Surrogate-model predictions

1. cubic Ni3Si(110)/tetragonal InGaAs2(100) [zincblende (110)]: ML-r2SCAN+rVV10 (remark: this method failed a lab check: work of separation) W_sep 3 J/m2
2. monoclinic Ni3Sn4(100)/cubic Co2MnAl(100): ML-r2SCAN+rVV10 W_sep 3.57 J/m2
3. orthorhombic ScGe2(010)/cubic PrMg(110): ML-r2SCAN+rVV10 W_sep 2.4 J/m2
4. cubic Si(111)/cubic RbF(100): ML-r2SCAN+rVV10 W_sep 0.6 J/m2
5. cubic RbGeI3(100)/rhombohedral Ga2O3(01-12): ML-r2SCAN+rVV10 W_sep 0.4 J/m2
6. cubic Nb3Au(110)/orthorhombic PtGe2(010): ML-r2SCAN+rVV10 W_sep 3.44 J/m2
7. Fm-3m Al(100) on P4/nmm AcOCl(001): ML-r2SCAN+rVV10 (remark: this method failed a lab check: work of separation) W_sep 0.26 J/m2
8. tetragonal FeF2(110)/rhombohedral CuCrO2(1-102): ML-r2SCAN+rVV10 W_sep 1.14 J/m2
9. Cd(0001) deposited on KTaO3(110) (cubic perovskite structure): ML-r2SCAN+rVV10 (remark: this method failed a lab check: a work of adhesion's change between two substrates) W_sep 0.54 J/m2
10. cubic SrMg(111)/cubic Co2FeAl(110): ML-r2SCAN+rVV10 W_sep 2.23 J/m2
11. rhombohedral TeO3(01-12)/rhombohedral CuInO2(11-20): ML-r2SCAN+rVV10 W_sep 1.64 J/m2
12. tetragonal Gd2BiO2(001)/trigonal AgScSe2(0001): ML-r2SCAN+rVV10 (remark: this method failed a lab check: work of separation) W_sep 1.87 J/m2
13. TaN(10-10) [P-6m2]/cubic Fe3O4(110): ML-r2SCAN+rVV10 W_sep 1.66 J/m2
14. cubic CoGa(111)/cubic HfO2(111): ML-r2SCAN+rVV10 (remark: this method failed a lab check: work of separation) W_sep 1.43 J/m2
15. cubic HoMg(100)/tetragonal V8N(110): ML-r2SCAN+rVV10 W_sep 3.23 J/m2
16. P63/mmc Al5C3N(0001) on Fm-3m RbF(100): ML-r2SCAN+rVV10 W_sep 0.6 J/m2
17. monoclinic Bi2Ti4O11(20-1)/rhombohedral Th3N4(0001): ML-r2SCAN+rVV10 W_sep 1.24 J/m2
18. I4/mcm CuAl2(211) on R-3m Sr2NI(10-14): ML-r2SCAN+rVV10 (remark: this method failed a lab check: work of separation) W_sep 1.21 J/m2
19. cubic HfRu(111)/orthorhombic Nb2B3(111): ML-r2SCAN+rVV10 W_sep 4.22 J/m2
20. hexagonal HfB2(10-11)/orthorhombic Ag3Sn(001): ML-r2SCAN+rVV10 W_sep 2.11 J/m2
21. hexagonal LaZn5(10-10)/tetragonal TiAlN2(001) [rock salt (100)]: ML-r2SCAN+rVV10 W_sep 1.81 J/m2
22. cubic K2PdCl6(111)/orthorhombic SrY2O4(100): ML-r2SCAN+rVV10 W_sep 0.65 J/m2
23. cubic ZrW2(110)/cubic SrTiO3(110): ML-r2SCAN+rVV10 (remark: this method failed a lab check: work of separation) W_sep 2.64 J/m2
24. orthorhombic ScGe(111)/hexagonal PdTe(10-11): ML-r2SCAN+rVV10 W_sep 1.57 J/m2
25. monoclinic TaAs2(20-1)/rhombohedral SrCN2(11-20): ML-r2SCAN+rVV10 (remark: this method failed a lab check: work of separation) W_sep 0.78 J/m2
26. Pm-3m CsBr(110) on Cmcm InVO4(010): ML-r2SCAN+rVV10 W_sep 0.49 J/m2
27. orthorhombic ZrSi2(001)/rhombohedral Bi2Te2S(0001): ML-r2SCAN+rVV10 (remark: this method failed a lab check: work of separation) W_sep 0.53 J/m2
28. W(111) [Im-3m]/cubic MgSe(100): ML-r2SCAN+rVV10 (remark: this method failed a lab check: work of separation) W_sep 1.82 J/m2
29. Im-3m Mo(100) on P-3m1 ZrTe2(0001): ML-r2SCAN+rVV10 W_sep 1.83 J/m2
30. cubic BaZrO3(110)/cubic ZnAl2O4(110): ML-r2SCAN+rVV10 W_sep 2.9 J/m2
31. cubic LaMg3(111)/tetragonal BaO2(001): ML-r2SCAN+rVV10 (remark: this method failed a lab check: work of separation) W_sep 3.69 J/m2
32. Fm-3m Rh(100) on P63/mmc PtSn(10-11): ML-r2SCAN+rVV10 W_sep 3.54 J/m2